Estimates for ideal, clean interfaces

Within estimated r²SCAN+rVV10, P63/mmc Ti(0001) on P63/mmc Nb4AlC3(0001) is found to have a work of separation of 4.57 J/m².
an Os (0001)/Li2SiO3 (100) stack was studied in estimated r²SCAN+rVV10 (remark: this method failed a lab check: a work of adhesion's change between two substrates), where its work of separation equals 0.61 J/m².
Within estimated r²SCAN+rVV10, Zr2Si (101) [I4/mcm]/SrO (100) [Fm-3m] (remark: this method failed a lab check: work of separation) is found to have a work of separation of 1.16 J/m².
Ni (100) [Fm-3m]/Au (110) [Fm-3m] was studied in estimated r²SCAN+rVV10, where its work of separation equals 3.17 J/m².
Ti2InN (0001) [P6_3/mmc]/Mo5Si3 (101) [I4/mcm] was studied in estimated r²SCAN+rVV10, where its work of separation equals 4.44 J/m².
CuCl (110) [F-43m]/RbLaO2 (10-14) [R-3m] was studied in estimated r²SCAN+rVV10, where its work of separation equals 0.63 J/m².
Within estimated r²SCAN+rVV10, a Li (110)/MgB-terminated MgB2 (10−14) stack (remark: this method has passed no lab check, and failed one on pairs that react) is found to have a work of separation of 2.02 J/m².
ScB12 (110) [Fm-3m]/NdCd (110) [Pm-3m] was studied in estimated r²SCAN+rVV10, where its work of separation equals 3.33 J/m².
Ba3P2O8 (0001) [R-3m]/Ta2O5 (100) [C2/c] was studied in estimated r²SCAN+rVV10, where its work of separation equals 0.47 J/m².
Within estimated r²SCAN+rVV10, Pnma PtSi(011) on Pm-3m ScAl3(110) is found to have a work of separation of 2.53 J/m².
Within estimated r²SCAN+rVV10, P4/mmm Sr2Nb5O9(001) on Cmcm TiSi2(010) is found to have a work of separation of 1.92 J/m².
Within estimated r²SCAN+rVV10, Ni3Se2 (01-12) [R32]/K2S3 (100) [Cmc2_1] (remark: this method failed a lab check: work of separation) is found to have a work of separation of 1.03 J/m².
BeTe (111)B [F-43m]/SrF2 (111) [Fm-3m] was studied in estimated r²SCAN+rVV10, where its work of separation equals 0.69 J/m².
Within estimated r²SCAN+rVV10, an Y (0001)/Ti-terminated PbTiO3 (100) stack (remark: this method failed a lab check: a work of adhesion's change between two substrates) is found to have a work of separation of 2.92 J/m².
Within estimated r²SCAN+rVV10, Sr(001) on YF3(111) (β-YF3 structure) (remark: this method failed a lab check: a work of adhesion's change between two substrates) is found to have a work of separation of 0.76 J/m².
Hf5Al3N (10-10) [P6_3/mcm]/Rb2S (110) [Fm-3m] was studied in estimated r²SCAN+rVV10 (remark: this method failed a lab check: work of separation), where its work of separation equals 0.93 J/m².